Estimated by a model fitted to DFT

formula; space group; case; functional; remark; result
monoclinic HfO2; -; B substituting for Hf next to an Y_Hf substitution; ML-estimated HSE06; -; binding energy evaluated at the conduction band's bottom -0.29 eV
bixbyite Y2O3; -; Sn_Y substitutional defect paired with substitutional Ba on the Y site at nearest-neighbour distance; ML-estimated HSE06; shallow levels aren't counted; E_C − ε(+2/+1) 5.29 eV
zinc-blende SiGe; -; As_Si-Li_Si complex, an ordered alloy; ML-estimated HSE06; shallow levels aren't counted; E(0/-1) − E_VBM 0.29 eV
θ-Al2O3; -; interstitial As atom carrying total charge +1; ML-predicted HSE06; -; rate-limiting migration barrier 0.45 eV
B1 MgO; -; Na atom at an interstitial site beside Al replacing a Mg atom; ML-HSE06; -; neutral-state association energy 0.06 eV
wurtzite GaN; P63mc; Co_i defect paired with F on the N sublattice at nearest-neighbour distance; ML-predicted HSE06; shallow levels aren't counted; thermodynamic +3/+1 level above the valence band 1.76 eV
fluorite CeO2; -; extra, interstitial N atom beside Zr replacing a Ce atom; ML-predicted HSE06; -; binding energy (positive if they attract) (Zr_Ce(0) + N_i(+2) → Zr_Ce–N_i(+2)) 0.69 eV
InGaZnO4; P2/m; B on In's site next to Mg on Zn's site, an ordered alloy; ML-HSE06; -; complex binding energy, B_In(0) + Mg_Zn(0) → B_In–Mg_Zn(0) 0.12 eV
zinc-blende InP; F-43m; Sn_In-O_i pair; ML-HSE06; -; binding energy for all-neutral constituents 0.09 eV
germanium; -; Te on Ge's site next to interstitial Li; ML-estimated HSE06; shallow levels aren't counted; energy of the +3/+1 transition above the valence band top 0.44 eV
CuAu-I ordered InGaAs2; P-4m2; carbon at an arsenic site beside barium substituting for gallium, an ordered alloy; ML-estimated HSE06; shallow levels aren't counted; ε(0/-1) referenced to the valence band edge 0.45 eV
wurtzite AlN; -; 0 state of the Mo interstitial; ML-predicted r2SCAN; -; diffusion barrier 2.41 eV
wurtzite ZnO; P63mc; substitutional zirconium on the zinc sublattice paired with an extra, interstitial lithium atom; ML-estimated HSE06; -; fixed-charge binding energy for Zr_Zn(+2) + Li_i(+1) → Zr_Zn–Li_i(+3) -0.95 eV
CdTe; -; Ti in interstitial configuration carrying total charge +1, zinc-blende; surrogate HSE06; -; energy barrier for diffusion (excluding formation) 1.11 eV
3C-SiC; F-43m; single C vacancy and the Bi-on-Si substitution side by side; ML-estimated HSE06; -; binding energy of the complex formed via Bi_Si(+1) + v_C(0) → Bi_Si–v_C(+1) 2.09 eV
rutile GeO2; -; W_i^+1; ML-predicted r2SCAN; -; hopping barrier for long-range diffusion 1.71 eV
Hf0.5Zr0.5O2 in hafnia's polar orthorhombic form, with Hf and Zr in alternate (001) planes; -; substitutional Mg on the Hf site as a nearest neighbour of Fe on the Hf sublattice; ML-estimated HSE06; -; binding energy (positive if they attract) (Fe_Hf(+1) + Mg_Hf(+1) → Fe_Hf–Mg_Hf(+2)) 0.37 eV
C; Fd-3m; H atom at an interstitial site beside substitutional B on the C sublattice; ML-HSE06; -; binding energy (positive if they attract) (between neutral defects) 3.61 eV
HfSiO4; I41/amd; carbon replacing an oxygen atom next to a hydrogen interstitial; ML-estimated HSE06; shallow levels aren't counted; transition level above valence band (+1/0) 2.76 eV
Y3Al5O12; Ia-3d; Pd_int [+2], garnet; estimated r2SCAN; -; migration energy 0.92 eV
sinoite (Si2N2O); -; As at a site normally held by Si next to Al at a site normally held by Si; ML-predicted HSE06; -; binding energy (attraction positive) for Al_Si(-1) + As_Si(+1) → Al_Si–As_Si(0) 0.96 eV
anatase TiO2; I41/amd; Ga on Ti's site next to Te on O's site; ML-estimated HSE06; -; Fermi-level-dependent binding energy at the host's own trapped hole's level 1.13 eV
rhombohedral LaAlO3; -; Nb atom occupying an Al site paired with an extra, interstitial Cr atom; ML-predicted HSE06; shallow levels aren't counted; +3/+2 ionization level above the VBM 3.33 eV
β-Ga2O3; -; Li in place of one Ga atom next to a Ga_i interstitial; surrogate HSE06; -; energy gain upon Li_Ga(0) + Ga_i(+3) → Li_Ga–Ga_i(+3) 2.19 eV
monoclinic ZrO2; -; 0 state of the Te_O–V_O complex; ML-estimated HSE06; -; migration enthalpy 3.13 eV
rutile SnO2; -; diffusing Cr interstitials carrying total charge +4; ML-estimated HSE06; -; kinetic barrier to long-range diffusion 1.26 eV
ZnS; F-43m; migration of interstitial Mo, zinc-blende, charge +2; ML-r2SCAN; -; migration barrier 1.04 eV
cubic ZnSe; -; extra F atom between lattice sites in the first coordination shell of one Ga atom in place of a host Se atom; ML-HSE06; shallow levels aren't counted; thermodynamic 0/-1 level above the valence band 1.25 eV
Si; -; pair made of the vanadium interstitial and Te at a substitutional site; surrogate DFT-HSE06; -; E_b for neutral pair from neutral constituents (isolated defects minus complex) 0.98 eV
molybdenite (MoS2); P63/mmc; Re_Mo-W_Mo pair; ML-estimated HSE06; shallow levels aren't counted; transition level above valence band (+1/0) 0.98 eV
Al; Fm-3m; K_Al–V_Al complex, fcc; surrogate r2SCAN; -; migration barrier 1.5 eV
In2O3; Ia-3; Ta(i) with charge +3, bixbyite; ML-r2SCAN; -; migration barrier 1.89 eV